Estimated by a model fitted to DFT

CoGe (110) (C2/m)/Ta (100) (Im-3m) interface / estimated r2SCAN+rVV10 / work of separation 4.56 J/m²
Cd(0001) on CaO(001) (rock salt structure) / estimated r2SCAN+rVV10 (remark: this method failed a lab check: a work of adhesion's change between two substrates) / work of separation 0.63 J/m²
Al (001)/YF3 (111) stack / estimated r2SCAN+rVV10 (remark: this method failed a lab check: a work of adhesion's change between two substrates) / work of separation 0.45 J/m²
MgB2 (10-10) (P6/mmm)/BaNiF6 (11-20) (R-3m) interface / estimated r2SCAN+rVV10 (remark: this method failed a lab check: work of separation) / work of separation 4.41 J/m²
DyNiSb (100) (F-43m)/AlSb (100) (F-43m) interface / estimated r2SCAN+rVV10 / work of separation 2.27 J/m²
Ta6S (100) (C2/c)/ZnP2 (001) (P43212) interface / estimated r2SCAN+rVV10 (remark: this method failed a lab check: work of separation) / work of separation 1.85 J/m²
I-4 Cu2ZnSnS4(001) on R-3c LaAlO3(01-12) / estimated r2SCAN+rVV10 / work of separation 1.49 J/m²
Ba2PbO4 (001) (I4/mmm)/YPO4 (110) (I41/amd) interface / estimated r2SCAN+rVV10 / work of separation 0.65 J/m²
Co (100) (Fm-3m)/Pd13Te3 (100) (Fd-3m) interface / estimated r2SCAN+rVV10 / work of separation 3.28 J/m²
Nb (110) (Im-3m)/Ti5Te4 (110) (I4/m) interface / estimated r2SCAN+rVV10 / work of separation 2.11 J/m²
Pm-3m TmTl(110) on Pmmn Cu3Al(100) / estimated r2SCAN+rVV10 / work of separation 2.39 J/m²
Ir (111) (Fm-3m)/ZnSb (010) (Pbca) interface / estimated r2SCAN+rVV10 (remark: this method failed a lab check: work of separation) / work of separation 2.56 J/m²
ZrNi3 (10-10) (P63/mmc)/FeCo (110) (Pm-3m) interface / estimated r2SCAN+rVV10 / work of separation 4.27 J/m²
Fm-3m NiSi2(111) on Fm-3m Fe3Si(111) / estimated r2SCAN+rVV10 / work of separation 5.18 J/m²
Cu3Au (100) (Pm-3m)/CsH (110) (Fm-3m) interface / estimated r2SCAN+rVV10 (remark: this method failed a lab check: work of separation) / work of separation 0.98 J/m²
Ti3Se4 (10-10) (P63/m)/Ti9Se2 (010) (Pbam) interface / estimated r2SCAN+rVV10 / work of separation 1.63 J/m²
Ga (001) (Cmce)/LaZn5 (11-21) (P6/mmm) interface / estimated r2SCAN+rVV10 / work of separation 1.93 J/m²
TaSi2 (10-10) (P6422)/CuAlS2 (101) (I-42d) interface / estimated r2SCAN+rVV10 (remark: this method failed a lab check: work of separation) / work of separation 1.82 J/m²
K (110)/LiTaO3 (10−10) stack / estimated r2SCAN+rVV10 (remark: this method failed a lab check: a work of adhesion's change between two substrates) / work of separation 0.81 J/m²
Pm-3m PrHg(110) on Pm-3m CoGa(110) / estimated r2SCAN+rVV10 / work of separation 2.57 J/m²
Fe (110) (Im-3m)/Hf2Ge (211) (I4/mcm) interface / estimated r2SCAN+rVV10 / work of separation 3.86 J/m²
Hf (0001)/HfSi (210) stack / estimated r2SCAN+rVV10 (remark: this method has passed no lab check, and failed one on pairs that react) / work of separation 3.9 J/m²
MnAl (001) (P4/mmm)/CuPN2 (110) (I-42d) interface / estimated r2SCAN+rVV10 (remark: this method failed a lab check: work of separation) / work of separation 2.67 J/m²
Fm-3m Co2FeSi(111) on Pm-3m LaSn3(111) / estimated r2SCAN+rVV10 / work of separation 3.03 J/m²
Bi2Ir2O7 (100) (Fd-3m)/Ga2O3 (01-12) (R-3c) interface / estimated r2SCAN+rVV10 (remark: this method failed a lab check: work of separation) / work of separation 1.3 J/m²
Ce(111) on Si3N4(10−10) (β-silicon nitride structure) / estimated r2SCAN+rVV10 (remark: this method failed its lab check) / work of separation 2.5 J/m²
ZrTe (11-20) (P-6m2)/ZrSiO4 (100) (I41/amd) interface / estimated r2SCAN+rVV10 (remark: this method failed a lab check: work of separation) / work of separation 0.65 J/m²
Na (110)/MoSi2 (101) stack / estimated r2SCAN+rVV10 (remark: this method has passed no lab check, and failed one on pairs that react) / work of separation 1.5 J/m²
Si (110) (Fd-3m)/BaWO4 (001) (I41/a) interface / estimated r2SCAN+rVV10 / work of separation 0.96 J/m²
P42/mnm RuO2(110) on F-43m InSb(100) / estimated r2SCAN+rVV10 (remark: this method failed a lab check: work of separation) / work of separation 1.85 J/m²
WSi2 (001) (I4/mmm)/W (111) (Im-3m) interface / estimated r2SCAN+rVV10 / work of separation 4.75 J/m²
P4/mmm FePt(100) on Fd-3m YPt2(110) / estimated r2SCAN+rVV10 / work of separation 4.27 J/m²